{"compound": "Ag(111) on Sc-ended ScB2(11−21) (aluminium diboride structure)", "method": "ML-r2SCAN+rVV10", "remark": "this method failed a lab check", "work of separation [J/m²]": 1.9}
{"compound": "B-ended AlB2(10−14)/Mo(110) interface", "method": "ML-r2SCAN+rVV10", "remark": "this method failed a lab check", "work of separation [J/m²]": 4.2}
{"compound": "ThO2(111)/Li(110) interface", "method": "ML-r2SCAN+rVV10", "remark": "this method failed a lab check", "work of separation [J/m²]": 0.8}
{"compound": "Ta3N5(110)/Sn(100) interface", "method": "ML-r2SCAN+rVV10", "remark": "this method failed a lab check", "work of separation [J/m²]": 0.8}
{"compound": "B-ended TiB2(0001)/Ag(111) interface", "method": "ML-r2SCAN+rVV10", "remark": "this method failed a lab check", "work of separation [J/m²]": 2.8}
{"compound": "LaPO4(010)/Be(0001) interface", "method": "ML-r2SCAN+rVV10", "remark": "this method failed a lab check", "work of separation [J/m²]": 0.5}
{"compound": "Ti2N(101)/Sb(0001) interface", "method": "ML-r2SCAN+rVV10", "remark": "this method failed a lab check", "work of separation [J/m²]": 1.9}
{"compound": "SnO2(110)/NiAl(110) interface", "method": "ML-r2SCAN+rVV10", "remark": "this method failed a lab check", "work of separation [J/m²]": 1.8}
{"compound": "Y2Si2O7(110)/Nb(110) interface", "method": "ML-r2SCAN+rVV10", "remark": "this method failed a lab check", "work of separation [J/m²]": 1.4}
{"compound": "Al-ended Ti2AlN(0001)/Pd(111) interface", "method": "ML-r2SCAN+rVV10", "remark": "this method failed a lab check", "work of separation [J/m²]": 4.7}
{"compound": "AgMg(110) on MgAl2O4(001) (spinel structure)", "method": "ML-r2SCAN+rVV10", "remark": "this method failed a lab check", "work of separation [J/m²]": 0.6}
{"compound": "Ga(010) on Li-ended LiAlO2(101) (γ-LiAlO2 structure)", "method": "ML-r2SCAN+rVV10", "remark": "this method failed a lab check", "work of separation [J/m²]": 0.6}
{"compound": "Ta-ended Ta2N(10−11)/CuZn(110) interface", "method": "ML-r2SCAN+rVV10", "remark": "this method failed a lab check", "work of separation [J/m²]": 3.9}
{"compound": "CoSi(110)/Ca(111) interface", "method": "ML-r2SCAN+rVV10", "remark": "this method failed a lab check", "work of separation [J/m²]": 2.4}
{"compound": "CoSi(001)/CuPd(110) interface", "method": "ML-r2SCAN+rVV10", "remark": "this method failed a lab check", "work of separation [J/m²]": 3.5}
{"compound": "WB(110)/RuAl(110) interface", "method": "ML-r2SCAN+rVV10", "remark": "this method failed a lab check", "work of separation [J/m²]": 4.2}